Rough figures, taken from calculations and perturbed at random.

Note that the approximate r²SCAN+rVV10 with HSE06 band edges conduction band offset ΔEc (positive if lower in the substrate) for CaAl4O7(100) [C2/c]/SrCaSn(100) [Pnma] is 0.7 eV.
Within the approximate r²SCAN+rVV10 with HSE06 band edges approximation, the conduction band offset ΔEc (positive if lower in the substrate) for Pr2O2Se(0001) [P-3m1]/CuBS2(110) [I-42d] (remark: 4f levels left out) takes the value about 0.15 eV.
For CaSnO3(100) [Pnma]/La2Zr2O7(110) [Fd-3m], the approximate r²SCAN+rVV10 with HSE06 band edges conduction band offset ΔEc (positive if lower in the substrate) is about -2.36 eV.
The approximate r²SCAN+rVV10 with HSE06 band edges prediction for the conduction band offset ΔEc (positive if lower in the substrate) of LaCuO2(01-12) [R-3m]/Cu2CdGeS4(010) [Pmn21] is 1.90 eV.
At the approximate r²SCAN+rVV10 with HSE06 band edges level, the conduction band offset ΔEc (positive if lower in the substrate) for Ag2GeS3(100) [Cmc21]/PbF2(111) [Fm-3m] is about -2.34 eV.
This section concerns BiScO3(010) [Cc]/CaZrO3(001) [Pnma], whose conduction band offset ΔEc (positive if lower in the substrate) in approximate r²SCAN+rVV10 with HSE06 band edges is -1.55 eV.
The conduction band offset ΔEc (positive if lower in the substrate) that approximate r²SCAN+rVV10 with HSE06 band edges assigns to Bi2O2Se(101) [I4/mmm]/CuScO2(10-10) [P63/mmc] is -2.6 eV.
With approximate r²SCAN+rVV10 with HSE06 band edges, the conduction band offset ΔEc (positive if lower in the substrate) for Ba4As2O(001) [I4/mmm]/MgSe(100) [Fm-3m] is 0.0 eV.
In the case of InN(10-10) [P63mc]/TiO2(112) [I41/amd], the conduction band offset ΔEc (positive if lower in the substrate) from approximate r²SCAN+rVV10 with HSE06 band edges is about -0.39 eV.
Next is GeTe(100) [Fm-3m]/NaBr(100) [Fm-3m], where approximate r²SCAN+rVV10 with HSE06 band edges puts the conduction band offset ΔEc (positive if lower in the substrate) at about -1.7 eV.
We report the approximate r²SCAN+rVV10 with HSE06 band edges conduction band offset ΔEc (positive if lower in the substrate) for YScO3(110) [Pnma]/AlGaN2(100) [Pmc21] [wurtzite (11-20)] as 0.85 eV.
Question: For AlInN2(010) [Pmc21] [wurtzite (10-10)]/WS2(0001) [P63/mmc], what is the conduction band offset ΔEc (positive if lower in the substrate) in approximate r²SCAN+rVV10 with HSE06 band edges? Answer: 1.08 eV.
When F-43m AlSb(110) on P2/c GdTaO4(010) (remark: 4f levels left out) is treated with approximate r²SCAN+rVV10 with HSE06 band edges, the conduction band offset ΔEc (positive if lower in the substrate) is about 0.1 eV.
